ML-r2SCAN meta-GGA gives Cs3BiO4 [P2/c] (at 300 K) an isotopically pure lattice thermal conductivity of 0.8 W/(m K).
ML-r2SCAN meta-GGA gives ScTaSiO6 [P312, trigonal] (temperature: 300) a mean lattice thermal conductivity with one isotope of each element at 300 K by the Boltzmann equation in r2SCAN of 10 W/(m K).
ML-r2SCAN+rVV10 predicts that Y(OH)2I [P2_1/m, monoclinic] (for T = 300 K) has an isotopically pure lattice thermal conductivity of 4 W/(m K).
ML-r2SCAN+rVV10 predicts that La5Mg6Sb3As6 [P-3, trigonal] (temperature: 300) has a mean lattice thermal conductivity with one isotope of each element at 300 K by the Boltzmann equation in r2SCAN of 3.1 W/(m K).
ML-r2SCAN meta-GGA gives CaPd(AlO3)2 [R-3, rhombohedral] (for T = 300 K) an isotopically pure lattice thermal conductivity of 16 W/(m K).
ML-r2SCAN meta-GGA gives Ca2ScO3Cl [P4/nmm, tetragonal] (temperature: 300) a mean lattice thermal conductivity with one isotope of each element at 300 K by the Boltzmann equation in r2SCAN of 3 W/(m K).
ML-r2SCAN meta-GGA gives Na2RuF6 [P4_2/mnm, tetragonal] (for T = 300 K) an isotopically pure lattice thermal conductivity of 1.9 W/(m K).
ML-r2SCAN meta-GGA gives Cs4BaSr3Sb3AsO12 [R3] (temperature: 300) a mean lattice thermal conductivity with one isotope of each element at 300 K by the Boltzmann equation in r2SCAN of 0.6 W/(m K).